Neural-network predictions for possibly hypothetical materials (not first-principles results).

formula & symmetry & theory & result \\
\hline
Mg$_{2}$ZrAg$_{3}$ & P4/mmm & ML-DFT-r2SCAN & free-carrier plasma frequency 5.32 eV \\
Ni$_{2}$Co$_{2}$Ir$_{2}$GaAl & P$\bar{4}$m2 & ML-DFT-r2SCAN & free-carrier plasma frequency 4.75 eV \\
La8CoPdPt2 & I-4m2 & ML-DFT-r2SCAN & free-carrier plasma frequency 2.09 eV \\
Hg$_{4}$Mg$_{5}$Te & C2/m & ML-r2SCAN+rVV10, from the Fermi surface & ⟨ħω_p⟩ 5.17 eV \\